Neural-network predictions for materials that may not exist

With ML-r2SCAN, we obtain for BaLa3Mg2 [I41/amd] a D(E_F) of 1.07 per eV per atom.

Calculations on CsSnTe3 [Cmc21] with ML-r2SCAN+rVV10 yield a D(E_F) of 0.212 per eV per atom.

With ML-r2SCAN, we obtain for LiNb2P3 [Pmmn, no. 59] a D(E_F) of 0.363 per eV per atom.

Calculations on La5Ta4I [I4/m] with ML-r2SCAN+rVV10 yield a D(E_F) of 1.01 per eV per atom.

Calculations on La2Ga4CoRuRh2 [Pm, no. 6] with ML-r2SCAN yield a D(E_F) of 0.500 per eV per atom.

Calculations on Rh2GaB2 [Pmmm, no. 47] with ML-r2SCAN yield a D(E_F) of 0.310 per eV per atom.

With ML-r2SCAN+rVV10, we obtain for CaCo5As3 [P21/m, no. 11] a D(E_F) of 0.434 per eV per atom.

With ML-vdW-DF3-opt2, we obtain for Sr2Zn [I4/mmm, no. 139] a D(E_F) of 1.01 per eV per atom.

With ML-r2SCAN, we obtain for Y5Rh4Ir [P4/mmm] a D(E_F) of 0.378 per eV per atom.

Calculations on MnNi4Pd3 [P4/mmm, no. 123] with ML-r2SCAN yield a D(E_F) of 0.86 per eV per atom.

With ML-rev-vdW-DF2, we obtain for V2C [P-3m1, no. 164] a D(E_F) of 0.308 per eV per atom.

Calculations on CrNi15Sb4 [P21/m, no. 11] with ML-r2SCAN yield a D(E_F) of 0.67 per eV per atom.